Machine-learning estimates, not calculations

cubic Sc2O3 [Ia-3], S on O's site next to interstitial O by surrogate HSE => binding energy (positive if they attract) (S_O(0) + O_i(0) → S_O–O_i(0)) 2.22 eV
3C-silicon carbide, Coᵢ–As_C complex by surrogate HSE => binding energy (positive if they attract) (As_C(+1) + Co_i(+1) + e⁻ → As_C–Co_i(+1)) -0.4 eV